# A fitted model's guesses for known or invented materials (not calculations)

We ran ML-r2SCAN+D3 on amorphous Ge₁₄As₈₆ (remark: a learned potential made the glass) and found that its ΔE_form is -0.01 eV per atom.